Crystal; Method; Remark; Electron barrier [eV]
C40 NbGe2(10-10) contact to fluorite-type HgF2(111); ML-r2SCAN+rVV10 with HSE06 band edges; this method failed a lab check; -0.24
hexagonal NbAu2(11-20) contact to trigonal Te(10-10); ML-r2SCAN+rVV10 with HSE06 band edges; this method failed a lab check; 0.36
fcc Cu(111) contact to TiO2(101) (I4_1/amd), lattice match 2; ML-r2SCAN+rVV10 with HSE06 band edges; this method failed a lab check; 0.15
B2 TbMg(110) contact to orthorhombic YF3(010); ML-r2SCAN+rVV10 with HSE06 band edges; "this method failed a lab check; 4f levels left out"; 2.59
Fm-3m Ac(100) on F-43m ScPtSb(110); ML-r2SCAN+rVV10 with HSE06 band edges; this method failed a lab check; 0.82
β′-NbRu(111) contact to orthorhombic SrHfO3(001); ML-r2SCAN+rVV10 with HSE06 band edges; this method failed a lab check; 1.53
fcc Ag(111) contact to tetragonal Ga2AsP(100) [zincblende (110)]; ML-r2SCAN+rVV10 with HSE06 band edges; this method failed a lab check; 1.15
P-6m2 MoP(10-10) on R-3m TlBiTe2(10-14); ML-r2SCAN+rVV10 with HSE06 band edges; this method failed a lab check; -0.25